Estimates, from a fitted model

For each compound: ML-estimated ionization potential [eV]; ML-estimated melting temperature [K]; ML-estimated thermal conductivity [W/(m K)]; ML-estimated shear modulus [gigapascals]
SnMgP2: 5.72, 1190, 7.8, 28.4
Ni4Sb2O9: 6.68, 1976, 10.0, 81
CH6NSn0.8Pb0.2Br3: 5.87, 478, 0.91, 5.8
Li0.02Zn0.8Si1.2Ga0.98N3: 6.60, 1946, 14.1, 119
H6PbCNF3: 7.17, 462, 0.95, 9.6
CuPSe3: 5.76, 781, 1.69, 13.1
bromine azide (N3Br): 7.27, 264, 2.48, 4.86
Cu1.85Li0.15SnS3: 5.47, 1053, 1.75, 24.6
CuAgSF: 5.66, 812, 1.99, 15.4